Output of a DFT surrogate for possibly hypothetical materials

When Zr₄Zn₇Ge₆ [Im3̄m] is calculated with ML-r²SCAN, the unscreened plasma energy of the conduction electrons is 3.18 eV.
When Hf₄Ti₄TlBO₁₀ [Pm] is calculated with ML-r²SCAN, the Young's modulus of elasticity is 211 GPa.